Compound & Theory & Remark & Predicted Tauc bandgap Eg [eV] \\
\hline
non-crystalline hafnium tantalum germanium oxide (Ta/(Hf+Ta+Ge) = 0.12, Ge/(Hf+Ta+Ge) = 0.11) & ML-r2SCAN with HSE06's shift & a learned potential made the glass; this method failed a lab check & 5.11 \\
non-crystalline SiGaOx (Si:Ga = 72:28) & ML-r2SCAN with HSE06's shift & a learned potential made the glass; this method failed a lab check & 5.15 \\
non-crystalline Pb-Ba-O-N (cation ratio Pb:Ba = 66:34, N/(N+O) = 0.51) & ML-r2SCAN with HSE06's shift & a learned potential made the glass; this method failed a lab check & 2.11 \\
non-crystalline hafnium aluminum oxide (Al/(Hf+Al) = 0.12) & ML-r2SCAN with HSE06's shift & a learned potential made the glass; this method failed a lab check & 5.52 \\
non-crystalline W-Nb-Pb-O-N (cation ratio W:Nb:Pb = 75:15:10, N/(N+O) = 0.35) & ML-r2SCAN with HSE06's shift & a learned potential made the glass; this method failed a lab check & 3.10 \\
non-crystalline tungsten calcium oxide (Ca/(W+Ca) = 0.21) & ML-r2SCAN with HSE06's shift & a learned potential made the glass; this method failed a lab check & 4.27 \\
amorphous Mo59Si41 oxide & ML-r2SCAN with HSE06's shift & a learned potential made the glass; this method failed a lab check & 4.14 \\
non-crystalline zirconium silicon oxide (Zr0.56Si0.44O2) & ML-r2SCAN with HSE06's shift & a learned potential made the glass; this method failed a lab check & 5.47 \\
non-crystalline InTiCaAlOx (In:Ti:Ca:Al = 62:23:10:5) & ML-r2SCAN with HSE06's shift & a learned potential made the glass; this method failed a lab check & 3.30 \\
non-crystalline Ga–Ge–Te–Se (19 at.% Ga, 28 at.% Ge, 25 at.% Te and 28 at.% Se) & ML-r2SCAN with HSE06's shift & a learned potential made the glass; this method failed a lab check & 0.82 \\
non-crystalline Ag–Te–S (41 at.% Ag, 23 at.% Te and 36 at.% S) & ML-r2SCAN with HSE06's shift & a learned potential made the glass; this method failed a lab check & 0.82 \\
non-crystalline B-Al-O-N (cation ratio B:Al = 63:37, N/(N+O) = 0.32) & ML-r2SCAN with HSE06's shift & a learned potential made the glass; this method failed a lab check & 5.29 \\
amorphous Zr69Mo31 oxide & ML-r2SCAN with HSE06's shift & a learned potential made the glass; this method failed a lab check & 3.98 \\
non-crystalline titanium lanthanum niobium oxide (La/(Ti+La+Nb) = 0.14, Nb/(Ti+La+Nb) = 0.02) & ML-r2SCAN with HSE06's shift & a learned potential made the glass; this method failed a lab check & 4.11 \\
non-crystalline SnNbOx (Sn:Nb = 73:27) & ML-r2SCAN with HSE06's shift & a learned potential made the glass; this method failed a lab check & 3.33 \\
amorphous Hf70Mg22Sr8 oxide & ML-r2SCAN with HSE06's shift & a learned potential made the glass; this method failed a lab check & 5.57 \\
amorphous Ti81La19 oxynitride with 22% N & ML-r2SCAN with HSE06's shift & a learned potential made the glass; this method failed a lab check & 3.40 \\
non-crystalline BiPbSiOx (Bi:Pb:Si = 45:29:26) & ML-r2SCAN with HSE06's shift & a learned potential made the glass; this method failed a lab check & 3.48 \\
non-crystalline Si-Ti-O-N (cation ratio Si:Ti = 90:10, N/(N+O) = 0.53) & ML-r2SCAN with HSE06's shift & a learned potential made the glass; this method failed a lab check & 3.54 \\
non-crystalline Al-Zr-P-O-N (cation ratio Al:Zr:P = 51:44:5, N/(N+O) = 0.38) & ML-r2SCAN with HSE06's shift & a learned potential made the glass; this method failed a lab check & 3.70 \\
amorphous Si15Sb25Ag60 & ML-r2SCAN with HSE06's shift & a learned potential made the glass; this method failed a lab check & 1.12 \\
non-crystalline WAlHfOx (W:Al:Hf = 36:33:31) & ML-r2SCAN with HSE06's shift & a learned potential made the glass; this method failed a lab check & 4.25 \\
non-crystalline In–Ge–Te (53 at.% In, 32 at.% Ge and 15 at.% Te) & ML-r2SCAN with HSE06's shift & a learned potential made the glass; this method failed a lab check & 0.27 \\
non-crystalline SnMgZrZnOx (Sn:Mg:Zr:Zn = 44:31:17:8) & ML-r2SCAN with HSE06's shift & a learned potential made the glass; this method failed a lab check & 3.41 \\